Machine-learning estimates, not calculations

Crystal	Symmetry	System	Functional	Result
TiN	Fm-3m	potassium hopping via vacancies, rock-salt, on N's site, paired with a vacancy of N	ML-predicted r2SCAN	energy barrier for diffusion (excluding formation) 3.72 eV
Hf0.5Zr0.5O2 in hafnia's polar orthorhombic form, with Hf and Zr in alternate (001) planes	-	Fe on interstitial sites with charge +3	estimated r2SCAN	activation energy for migration 2.4 eV
SiC	P63mc	Ni_Si–V_Si pair in the -2 charge state, 4H	estimated r2SCAN	kinetic barrier to long-range diffusion 3.4 eV
ZnSe	-	+4 state of Zr interstitial, zinc-blende	ML-estimated r2SCAN	activation energy for migration 1.81 eV
BeO	-	diffusing Ge interstitials with charge 0, wurtzite	ML-predicted r2SCAN	activation energy for migration 0.92 eV
HfSiO4	I41/amd	migration of interstitial silver, zircon-type, charge -1	surrogate r2SCAN	hopping barrier for long-range diffusion 0.2 eV
ZrO2	-	+2 state of mobile interstitial Fe, monoclinic	estimated r2SCAN	migration barrier 3.18 eV
WS2	P63/mmc	interstitial Ga in the +3 charge state, bulk 2H	ML-estimated r2SCAN	long-range migration barrier 1.11 eV
rutile GeO2	-	Fe(Ge) diffusing via V(Ge) in charge state 0	ML-estimated HSE06	energy barrier for diffusion (excluding formation) 3.25 eV
rutile SnO2	-	interstitial Br atom carrying total charge +3	surrogate HSE06	migration barrier 1.23 eV
CaF2	-	S_F bound to a nearest-neighbour F vacancy with charge +2, fluorite-type	surrogate r2SCAN	migration barrier 1.8 eV
litharge-type SnO	-	Mo_i [+1]	ML-estimated r2SCAN	migration barrier 1.13 eV
MgO	Fm-3m	vacancy-assisted I on O sites (with V_O) in the +3 charge state, rock-salt	ML-r2SCAN	kinetic barrier to long-range diffusion 3.06 eV
β-Ga2O3	-	diffusing Al interstitials in charge state +1	surrogate r2SCAN	migration barrier 1.22 eV
InGaAs2	-	0 state of diffusing W interstitials, ordered zinc-blende	ML-predicted r2SCAN	diffusion barrier 0.8 eV
bixbyite Sc2O3	-	Fe in interstitial configuration [0]	estimated r2SCAN	migration barrier 0.93 eV
C	Fd-3m	Au_C-V_C pair, q = 0, diamond-cubic	surrogate HSE06	activation energy for migration 8.99 eV
SiO2	P3221	mobile interstitial F carrying total charge +1, α-quartz	ML-r2SCAN	hopping barrier for long-range diffusion 1.22 eV
MoS2	P63/mmc	Al atom at an interstitial site, q = +3, bulk 2H	ML-predicted HSE06	migration enthalpy 1.2 eV
LiTaO3	-	N_O with a neighbouring V_O in charge state -1, rhombohedral	surrogate r2SCAN	activation energy for migration 3.19 eV
Y3Al5O12	Ia-3d	vanadium migration by the interstitial mechanism, garnet, charge +2	ML-estimated r2SCAN	migration barrier 1.13 eV
WSe2	P63/mmc	Ta interstitial carrying total charge +2, bulk 2H	estimated r2SCAN	hopping barrier for long-range diffusion 1.79 eV
AlN	P63mc	vacancy-mediated Cd diffusion, wurtzite, on Al's site, paired with a vacancy of Al, charge -4	surrogate r2SCAN	energy barrier for diffusion (excluding formation) 2.43 eV
SiGe	F-43m	interstitial Ba atom carrying total charge +2, ordered zinc-blende	ML-estimated r2SCAN	activation energy for migration 1.54 eV
YF3	-	Fe on interstitial sites [+2], orthorhombic	ML-r2SCAN	migration barrier 1.42 eV
ZnTe	F-43m	As_Te + V_Te complex in the +1 charge state, zinc-blende	ML-HSE06	migration barrier 1.58 eV
monoclinic HfO2	-	Cu interstitial with charge 0	ML-estimated r2SCAN	activation energy for migration 1.91 eV
Si3N4	-	C interstitial, q = -2, β-phase	estimated r2SCAN	migration barrier 1.06 eV
ZrSiO4	-	Sc atom at an interstitial site carrying total charge +3, zircon-type	ML-estimated HSE06	migration barrier 0.59 eV
AlAs	-	-1 state of P(i), zinc-blende	estimated HSE06	energy barrier for diffusion (excluding formation) 0.97 eV
InGaZnO4	P2/m	migration of interstitial tungsten, ordered crystalline, charge +2	ML-r2SCAN	rate-limiting migration barrier 1.39 eV
wurtzite ZnO	-	Zn-site Ti with an adjacent Zn vacancy carrying total charge -2	ML-r2SCAN	migration enthalpy 1.38 eV